Machine-learning estimates for possibly hypothetical materials:

With ML-r²SCAN+rVV10, we obtain for (H3O)HSO4 in P212121 a m*h,∥c of 13.7 m0.
Calculations on CsRb2H3 in P-3m1 with ML-r²SCAN+rVV10 yield a m*h,∥c of 0.81 m0.
Calculations on RaLuAgSe3 in Cmcm with ML-r²SCAN+rVV10 yield a m*h,∥c of 0.89 m0.
Calculations on MgCd3Te4 in I-42m with ML-r²SCAN+rVV10 yield a m*h,∥c of 0.69 m0.
Calculations on La9V2Si3O24 in Cc with ML-r²SCAN yield a m*h,∥c of 15.4 m0.
With ML-r²SCAN+U, we obtain for EuLaTeO6 in P-31c a m*h,∥c of 4.7 m0.
With ML-r²SCAN, we obtain for Li4ThMo4O16 in I41/a a m*h,∥c of 14.1 m0.
Calculations on NaHg2InS4 in I-42m with ML-r²SCAN yield a m*h,∥c of 0.69 m0.
Calculations on ScSbO4 in Pnc2 with ML-r²SCAN+U yield a m*h,∥c of 3.5 m0.
With ML-r²SCAN+rVV10, we obtain for KBeGaCl4 in P21/m a m*h,∥c of 3.2 m0.
Calculations on Lu3IrO7 in Cmcm with ML-r²SCAN yield a m*h,∥c of 3.3 m0.
With ML-r²SCAN, we obtain for Pr3NbO4Cl6 in P63/m a m*h,∥c of 1.22 m0.
With ML-r²SCAN, we obtain for Y2Ga2Sn3GeO14 in Cc a m*h,∥c of 4.9 m0.
Calculations on AgScS2 in R3m with ML-r²SCAN yield a m*h,∥c of 0.77 m0.
Calculations on Hf2Mg2PbCO11 in P-1 with ML-r²SCAN yield a m*h,∥c of 5.4 m0.
With ML-r²SCAN, we obtain for SrZnOTe in Cmcm a m*h,∥c of 0.65 m0.
Calculations on Rb2PbHgI6 in P1 with ML-r²SCAN+rVV10 yield a m*h,∥c of 0.89 m0.
Calculations on Ba15ScSn3P12N3 in P6322 with ML-r²SCAN+rVV10 yield a m*h,∥c of 1.12 m0.
With ML-r²SCAN, we obtain for V2SbAs3PbO16 in P-1 a m*h,∥c of 5.8 m0.
Calculations on Al6Cd3Te2S4O6 in P21/c with ML-r²SCAN+rVV10 yield a m*h,∥c of 3.5 m0.
With ML-r²SCAN, we obtain for Mg3AlHO4 in I4/mcm a m*h,∥c of 1.95 m0.
With ML-r²SCAN+rVV10, we obtain for C4H6O2N2 in Pc a m*h,∥c of 3.3 m0.
Calculations on Mg3Al8CdSe8S8 in Cccm with ML-r²SCAN+rVV10 yield a m*h,∥c of 3.3 m0.
With ML-r²SCAN, we obtain for P6S13 in Imm2 a m*h,∥c of 3.7 m0.